# Estimates from a network trained on simulations for possibly hypothetical materials (not simulated directly)

formula; space group; theory; remark; result
amorphous SiO2/HfO2 with an oxide layer of 50% Mo and 50% Ta; -; ML-r2SCAN; "a learned potential made the glass; this method failed a lab check; the HfO2 is largely crystalline"; threshold shift -0.29 V
monoclinic PtGeTe4(31-2) surface; C2/m; ML-r2SCAN; -; work function 4.8 eV
Mo(110) on Mg-ended KMgF3(001) (cubic perovskite structure); -; ML-r2SCAN+rVV10 with HSE06 band edges; -; electron barrier 4.0 eV
tetragonal Rh8Zn6Te; P4/mmm; ML-r2SCAN; -; plasma frequency 4.5 eV